Estimated by a model fitted to DFT

formula	theory	remark	result
body-centered cubic W (110)/orthorhombic CuTe (001)	ML-predicted r²SCAN+rVV10	-	work of separation per unit area 1.76 J/m^2
tetragonal Sn (101)/cubic LaSn3 (111)	ML-predicted r²SCAN+rVV10	-	work of separation per unit area 1.2 J/m^2
orthorhombic perovskite-type NaTaO3 (001) covered by Mo (110)	ML-predicted r²SCAN+rVV10	this method failed a lab check: a work of adhesion's change between two substrates	interface separation energy 1.89 J/m^2
hexagonal Ti (10-11)/cubic ScAl3 (110)	ML-predicted r²SCAN+rVV10	-	work of separation per unit area 3.65 J/m^2
rhombohedral AlF3 (11-20)/orthorhombic BiInO3 (010)	ML-predicted r²SCAN+rVV10	-	work of separation per unit area 1.19 J/m^2
cubic ScPd3 (111)/rhombohedral As (0001)	ML-predicted r²SCAN+rVV10	-	work of separation per unit area 1.68 J/m^2
cubic LaSn3 (110)/cubic V3Sb (100)	ML-predicted r²SCAN+rVV10	-	work of separation per unit area 2.36 J/m^2
Re-ended rhenium diboride-type ReB2 (0001) covered by Ce (001)	ML-predicted r²SCAN+rVV10	this method has passed no lab check, and failed one on pairs that react	interface separation energy 3.79 J/m^2
hexagonal Mg (10-10)/trigonal SrMg2N2 (0001)	ML-predicted r²SCAN+rVV10	this method failed a lab check: work of separation	work of separation per unit area 0.94 J/m^2
N-ended TaN (0001) (tungsten carbide type) covered by Pb (001)	ML-predicted r²SCAN+rVV10	this method has passed no lab check, and failed one on pairs that react	interface separation energy 1.55 J/m^2
orthorhombic YGe3 (010)/orthorhombic Gd3GaO6 (110)	ML-predicted r²SCAN+rVV10	this method failed a lab check: work of separation	work of separation per unit area 1.5 J/m^2
monoclinic TaAs2 (20-1)/rhombohedral RbLaO2 (10-14)	ML-predicted r²SCAN+rVV10	this method failed a lab check: work of separation	work of separation per unit area 0.69 J/m^2
α-GaF3 (0001)/rhombohedral MgPdF6 (0001)	ML-predicted r²SCAN+rVV10	-	work of separation per unit area 1.38 J/m^2
cubic SrTl (110)/orthorhombic CaSnO3 (001)	ML-predicted r²SCAN+rVV10	this method failed a lab check: work of separation	work of separation per unit area 1.99 J/m^2
zircon-type HfSiO4 (100)/hexagonal GdInO3 (10-10)	ML-predicted r²SCAN+rVV10	-	work of separation per unit area 2.05 J/m^2
trigonal SiTe2 (0001)/tetragonal MoO2 (101)	ML-predicted r²SCAN+rVV10	-	work of separation per unit area 0.84 J/m^2
cubic La (100)/cubic HfW2 (110)	ML-predicted r²SCAN+rVV10	-	work of separation per unit area 3.33 J/m^2
A15 Nb3Te (110)/tetragonal CsAuCl3 (112)	ML-predicted r²SCAN+rVV10	this method failed a lab check: work of separation	work of separation per unit area 2.61 J/m^2
Pc Ag2ZnSiS4(010) on I41/amd BaCu2O2(112)	ML-predicted r²SCAN+rVV10	-	work of separation per unit area 1.01 J/m^2
hexagonal Hf (0001)/tetragonal MoO2 (101)	ML-predicted r²SCAN+rVV10	-	work of separation per unit area 4.61 J/m^2
3C-Ag (100)/tetragonal MoSi2 (101)	ML-predicted r²SCAN+rVV10	-	work of separation per unit area 2.38 J/m^2
Fe2P-type Pd2Si (10−11) covered by La (001)	ML-predicted r²SCAN+rVV10	this method has passed no lab check, and failed one on pairs that react	interface separation energy 3.03 J/m^2
D0a Cu3Al (001)/trigonal AlPO4 (0001)	ML-predicted r²SCAN+rVV10	this method failed a lab check: work of separation	work of separation per unit area 1.53 J/m^2
body-centered cubic W (100)/half-Heusler ZrCoBi (100)	ML-predicted r²SCAN+rVV10	this method failed a lab check: work of separation	work of separation per unit area 3.69 J/m^2